NbSi on an a-Al₂O₃ substrate | ML-r2SCAN (remark: a learned potential made the glass) | ideal work of separation with unrelaxed surfaces 1.27 J m-2
Cu(111) on Nb-ended NbB₂(0001) (aluminium diboride type) | ML-r²SCAN+rVV10 (remark: this method failed a lab check) | ideal work of separation (W_sep) 4.31 J m-2
W₇MoSe₁₆ (space group P6̄m2, no. 187) | ML-r2SCAN | total (electronic + ionic) dielectric constant 11.8
LiBe₂BO₄ (space group Pnma, no. 62) | ML-r2SCAN | modulus of rigidity 131 GPa
AlGeSe₃ (space group R3̄, no. 148), (32̄1̄2) slab, from the bulk band edges | ML-r²SCAN+rVV10 | IP 6.10 eV
strontium metavanadate (SrV₂O₆) (space group Pbcn, no. 60), native O interstitial, at the defect's most favorable μ limit | ML-r²SCAN with HSE06 band edges (remark: further charges may be stable) | defect formation enthalpy with the Fermi energy at midgap 2.63 eV
Bi3Ir8Sb5Se6S2 (space group P1), (011) surface, from the bulk band edges | ML-r²SCAN+rVV10 | IP 4.96 eV
CaSc₂S₄ (space group Pnma, no. 62), substitutional Mg impurity at the Sc site, at the defect's most favorable μ limit | ML-r²SCAN with HSE06 band edges (remark: further charges may be stable) | defect formation enthalpy with the Fermi energy at midgap 0.18 eV
VTe₄ (space group Cm, no. 8), (113̄) slab | ML-RPBE | N adsorption energy (RPBE) 1.53 eV
YPt₃(110)/AgCoO₂(0001) | ML-r²SCAN+rVV10 (remark: this method failed a lab check) | separation work 3.04 J m-2
Ta5Sn3O (space group P63/mcm), (0001) surface | ML-PBEsol | work function 3.94 eV
SrAgSn₄ (space group P2₁/m, no. 11) | ML-r2SCAN | free-carrier plasma frequency 4.53 eV
Sr2ZnTiO5 (space group P4/mmm) | ML-r²SCAN+rVV10 | bulk modulus K 140 GPa
Ru₂P/Ge(110) Schottky junction | ML-r2SCAN | interfacial energy per unit area (γ_int) 0.67 J m-2
SrSeAl6 (space group P4/mmm), (110) surface | ML-r2SCAN | surface energy σ 0.76 J m-2
a-B₃₂Fe₅₁Ga₁₇ | ML-r2SCAN (remark: a learned potential made the glass; the modulus is about 15% above a fully relaxed glass's) | Young's modulus 172 GPa
Cs₂Ge₂Se₅ (space group I4̄2m, no. 121) | ML-r²SCAN and r²SCAN+rVV10 | ε_∞ 4.46
AlAs₁₋ₓSbₓ (x = 0.5625)/InₓAl₁₋ₓP (x = 0.5625) interface, pseudomorphic on InP(001) | ML-HSE06+SOC (remark: this method failed a lab check) | conduction band offset E_c(In₀.₅₆₂₅Al₀.₄₃₇₅P) − E_c(AlAs₀.₄₃₇₅Sb₀.₅₆₂₅) -0.22 eV
ThCu5Al (space group P1), (101) surface | ML-r²SCAN+rVV10 | work function 4.07 eV
Pd₅GaMg₂ (space group I4/mmm, no. 139) | ML-r2SCAN | bulk modulus K 141 GPa
MnIn₁₀CuGeS₂₀ (space group Imma, no. 74) | ML-PBEsol | bulk modulus K 73 GPa
MoAl₅/GaN(0001̄) Schottky junction | ML-r²SCAN with HSE06 band edges (remark: this method failed a lab check) | Schottky barrier Φ_n 0.44 eV
W (space group Im-3m), dilute Al solute | ML-r2SCAN | solution enthalpy referenced to the pure solute element 0.02 eV
β-(AlₓGa₁₋ₓ)₂O₃ (x = 0.25)/β-Al₁.₂₅In₀.₂₅Ga₀.₅O₃ interface, pseudomorphic on β-AlGaO₃(001) | an ML model of a dielectric-dependent hybrid+SOC (remark: this method failed a lab check) | conduction band offset E_c(β-Al₁.₂₅In₀.₂₅Ga₀.₅O₃) − E_c(β-Al₀.₅Ga₁.₅O₃) 0.23 eV
BeSiN₂(100) contacted by Pd(100) | ML-r²SCAN+rVV10 with HSE06 band edges (remark: this method failed a lab check) | Schottky barrier Φ_n 4.14 eV
TlInTe₂(211) contacted by Ca(111) | ML-r²SCAN+rVV10 with HSE06 band edges (remark: this method failed a lab check) | Schottky barrier Φ_n -0.04 eV
Ba₆La₂Al₄O₁₅ (space group Cc, no. 9) | ML-r2SCAN | ε_∞ 3.66
Sr₃Ca₃Pd₂PtAu₃ (space group P1, no. 1) | ML-r2SCAN | modulus of rigidity 20.8 GPa
La2VInO6 (space group P21/c) | ML-r²SCAN+U | electron effective mass m* 9.9 m_e
ZrPtSi (space group Pnma, no. 62), (101) slab | ML-r2SCAN | surface energy σ 2.22 J m-2
zinc orthoborate (Zn₃(BO₃)₂) (space group Pnnm, no. 58), H interstitial, at the defect's most favorable μ limit | ML-r²SCAN with HSE06 band edges (remark: further charges may be stable) | defect formation enthalpy with the Fermi energy at midgap 1.14 eV
Fe₃CoNi₄B₄ (space group Aem2, no. 39), (100) slab | ML-r2SCAN | surface energy σ 2.70 J m-2